Surrogate-model predictions

| Crystal | Functional | Remark | Work of separation per unit area [J/m2] |
|---|---|---|---|
| film of tetragonal MnGa (001) on hexagonal La (0001) | ML-predicted r2SCAN+rVV10 | - | 2.7 |
| film of rhombohedral PdCoO2 (01-15) on rhombohedral LaCuO2 (01-12) | ML-predicted r2SCAN+rVV10 | this method failed a lab check: work of separation | 1.3 |
| Fd-3m NdMg2(111) on P6/mmm CoSn(0001) | ML-predicted r2SCAN+rVV10 | - | 3.2 |
| film of wurtz-stannite Cu2MgSiS4 (010) on zircon-type GdVO4 (100) | ML-predicted r2SCAN+rVV10 | - | 0.8 |